Surrogate-model predictions

| Formula | Theory | Remark | Ideal work of separation [J m-2] |
|---|---|---|---|
| LaGaO3(100) (orthorhombic perovskite structure) with a V(110) overlayer | surrogate r2SCAN+rVV10 | this method failed a lab check: a work of adhesion's change between two substrates | 3.23 |
| Cd(0001) on CoSi(001) (FeSi structure) | surrogate r2SCAN+rVV10 | this method has passed no lab check, and failed one on pairs that react | 1.7 |
| R-3m Y2C(0001)/Fm-3m Co2MnSi(110) | surrogate r2SCAN+rVV10 | - | 3.15 |
| Cmcm AgCuS(110)/P-43m Cu3TaSe4(110) | surrogate r2SCAN+rVV10 | - | 1.01 |
| Pm-3m LaB6(111)/Pm-3m ScAl3(110) | surrogate r2SCAN+rVV10 | - | 1.68 |
| R-3m HgIn(01-12) on Pm-3m TaIr3(111) | surrogate r2SCAN+rVV10 | - | 2.79 |
| P4/nmm CuMnAs(001)/P63/mmc Ru(0001) | surrogate r2SCAN+rVV10 | - | 4.13 |
| Cmcm CaAg(010)/R-3m Sr2NBr(10-11) | surrogate r2SCAN+rVV10 | this method failed a lab check: work of separation | 0.44 |
| P6422 TaSi2(0001)/Fm-3m Fe3Al(100) | surrogate r2SCAN+rVV10 | - | 4.56 |
| P-3m1 Sc2C(0001) on R-3m RbErO2(10-14) | surrogate r2SCAN+rVV10 | this method failed a lab check: work of separation | 1.34 |
| Fm-3m TiC(100)/Pm-3n V3Si(100) | surrogate r2SCAN+rVV10 | - | 3.08 |
| Cmcm NiB(110) on P-421c Pd4Se(100) | surrogate r2SCAN+rVV10 | - | 3.58 |